Ca3Ag2Zn2Sb4 (space group P-3m1) | ML-r2SCAN+rVV10 | C11: 112 GPa
tetragonal Ta2MgPr2 (space group P4/mbm) | ML-r2SCAN | C11: 95 GPa
orthorhombic ZnPd6Si5 (space group Immm) | ML-r2SCAN | C11: 228 GPa
rhombohedral BiGaIn4Sr4Se13 (space group R3m) | ML-r2SCAN+rVV10 | C11: 70 GPa
tetragonal ZnCuNiBi (space group P4mm) | ML-r2SCAN | C11: 131 GPa
orthorhombic RhMo4B4 (space group Pmmm) | ML-r2SCAN | C11: 525 GPa
CuMnNpS4 (space group Imma) | ML-r2SCAN | C11: 120 GPa
hexagonal AlIr2Mg4Si (space group P-6m2) | ML-r2SCAN | C11: 220 GPa